Machine-learning estimates, not calculations

A Mn atom occupying a Ga site paired with a Cl_i interstitial in wurtzite GaN [P63mc] was studied in ML-predicted HSE06 (remark: shallow levels aren't counted), where its ε(+2/+1) referenced to the valence band edge equals 0.26 eV.
The Sb_Si-W_Si complex in SiGe, ordered as zinc blende (the real alloy is random) was studied in ML-predicted HSE06 (remark: shallow levels aren't counted), where its E_C − ε(+1/0) equals 0.22 eV.
Within ML-HSE06, Au on Si's site next to Sr on Si's site in 4H-SiC is found to have a complex binding energy with E_F at mid-gap of 0.54 eV.
The Si_Al-Cr_i pair in theta-Al2O3 was studied in ML-HSE06, where its energy gain upon Si_Al(+1) + Cr_i(+3) → Si_Al–Cr_i(+4) equals -1.35 eV.